Machine-learning estimates, not calculations

## V(110) on TiC(110) (rock salt structure)
surrogate r2SCAN+rVV10 results
remark: this method has passed no lab check, and failed one on pairs that react
interfacial work of separation: 5.69 J/m2

## film of NiSb(10-11) on BiS$_{2}$(10-1)
surrogate r2SCAN+rVV10 results
remark: this method failed a lab check: work of separation
interfacial work of separation: 1.56 J/m2

## Al(001)/PbO(001) interface
surrogate r2SCAN+rVV10 results
remark: this method failed a lab check: a work of adhesion's change between two substrates
interfacial work of separation: 0.4 J/m2

## film of RuAl(110) on BaHI(001)
surrogate r2SCAN+rVV10 results
remark: this method failed a lab check: work of separation
interfacial work of separation: 0.6 J/m2

## film of Pt(111) on Lu(10-11)
surrogate r2SCAN+rVV10 results
interfacial work of separation: 5.62 J/m2

## film of PrPt$_{2}$(100) on ZrSi(010)
surrogate r2SCAN+rVV10 results
interfacial work of separation: 3.48 J/m2

## K(110) on TaB(101) (CrB structure)
surrogate r2SCAN+rVV10 results
remark: this method has passed no lab check, and failed one on pairs that react
interfacial work of separation: 1.04 J/m2

## film of LaTe(100) on IrO$_{2}$(100)
surrogate r2SCAN+rVV10 results
interfacial work of separation: 3.05 J/m2

## film of TiB(210) on Na$_{2}$Te(111)
surrogate r2SCAN+rVV10 results
remark: this method failed a lab check: work of separation
interfacial work of separation: 0.65 J/m2

## RuAl(110)/PbWO$_{4}$(001) interface
surrogate r2SCAN+rVV10 results
remark: this method failed a lab check: a work of adhesion's change between two substrates
interfacial work of separation: 1.13 J/m2

## film of Ru$_{4}$Si$_{3}$(010) on MgAs$_{4}$(100)
surrogate r2SCAN+rVV10 results
remark: this method failed a lab check: work of separation
interfacial work of separation: 1.83 J/m2

## P4/mbm YB4(100) on Pnma PtGe(011)
surrogate r2SCAN+rVV10 results
interfacial work of separation: 2.34 J/m2

## P-43m Cu3TaTe4(100) on P-4m2 AlGaAs2(100) [zincblende (110)]
surrogate r2SCAN+rVV10 results
interfacial work of separation: 0.5 J/m2

## film of WSi$_{2}$(101) on ZrW$_{2}$(110)
surrogate r2SCAN+rVV10 results
interfacial work of separation: 4.91 J/m2

## P-6m2 NbN(10-10) on Im-3m Ta(110)
surrogate r2SCAN+rVV10 results
interfacial work of separation: 4.38 J/m2

## film of TiN(100) on TbPO$_{4}$(110)
surrogate r2SCAN+rVV10 results
remark: this method failed a lab check: work of separation
interfacial work of separation: 0.99 J/m2